TiNi2GeS3O3 (space group C2/c) / ML-r2SCAN+U and HSE06 / εs: 15.5
cubic ScS(100) on orthorhombic ZrGe2(001) / ML-r2SCAN+rVV10 (remark: this method failed a lab check) / work per unit area to separate the interface into two free surfaces: 1.20 J/m2
orthorhombic Sb2Se3(100) on SiO2(100) (I-42d), coincidence cell 3 / ML-r2SCAN+rVV10 (remark: this method failed a lab check) / work per unit area to separate the interface into two free surfaces: 1.03 J/m2
CuBiBO4 (space group P3_112) / ML-r2SCAN+U / shear modulus G: 43.7 GPa
LiZr5SnTe12 (space group P-1) / ML-r2SCAN+rVV10 / formation energy from the elements: -0.95 eV atom⁻¹
Zr2N (space group P6_222) / ML-r2SCAN meta-GGA / αV/3 at room temperature: 6.0 ppm/°C
face-centered cubic gold, dilute Sn solute / ML-r2SCAN meta-GGA / solution energy relative to the elemental solute: 0.10 eV
Tc5H3Br5Cl30F2 (space group P2_12_12) / ML-r2SCAN+rVV10 and HSE06 / εs: 5.11
N-terminated diamond(110) contacted by Hf3Ge2 / ML-r2SCAN with HSE06 band edges (remark: this method failed a lab check) / Ec − EF at the interface: 2.67 eV
junction between LaLuO3 and SrHf0.5Ti0.5O3 (substrate: BaSn0.5Ge0.5O3(001)) / an ML model of a dielectric-dependent hybrid + spin-orbit coupling (remark: this method failed a lab check) / conduction band offset Ec(SrHf0.5Ti0.5O3) − Ec(LaLuO3): -2.40 eV
Ba2GaVN4 (space group Cmc21), interstitial N / ML-HSE06 hybrid DFT (remark: further charges may be stable) / (0/−) level relative to the valence band maximum: 1.71 eV
cubic indium(III) nitride, Se(N) / ML-HSE06 hybrid DFT (remark: further charges may be stable) / (+/0) level relative to the valence band maximum: 0.51 eV
a-SiO2-ZnO (molar ratio 88:12) / ML-r2SCAN+rVV10 (remark: a learned potential made the glass) / per-atom formation energy: -2.84 eV atom⁻¹
C20H14N4 (space group P-1), C on H's site / ML-DD-RSH-CAM (remark: further charges may be stable) / (+/0) level relative to the valence band maximum: 1.82 eV
Ba6Ga5N (space group R-3c) / ML-r2SCAN meta-GGA / shear modulus G: 17.3 GPa
Y2IrB2 (space group C2/m), (010) surface / ML-r2SCAN meta-GGA / E_surf: 1.58 J/m2
Pm-3m TbHg(100) on I-42d ZnSnSb2(100) / ML-r2SCAN+rVV10 with HSE06 band edges (remark: this method failed a lab check; 4f levels left out) / Ec − EF at the interface: 0.23 eV
tetragonal CrO2(100)/cubic CaTe(100) interface / ML-r2SCAN+rVV10 with HSE06 band edges (remark: this method failed a lab check) / Ec − EF at the interface: 2.16 eV
BaLaSe2 (space group P4/mmm) / ML-r2SCAN+rVV10 / K0: 57 GPa
Bi(01-12)/ML SnSe2 contact / ML-r2SCAN+rVV10 / unrelaxed W_sep: 0.41 J/m2
In4PbSe7 (space group Pc), Ni(In) / ML-r2SCAN+rVV10 with HSE06 band edges (remark: further charges may be stable) / (0/−) level relative to the valence band maximum: 0.73 eV
NaSiC2 (space group F-43m) / ML-HSE06 hybrid DFT / estimated electronic band gap: 1.75 eV
LiPd5Cu3 (space group P-31m) / ML-r2SCAN meta-GGA / estimated electronic band gap: 0.00 eV
amorphous Co40Fe38Si8Ni14 / ML-r2SCAN meta-GGA (remark: a learned potential made the glass) / density ρ: 8.04 g/cc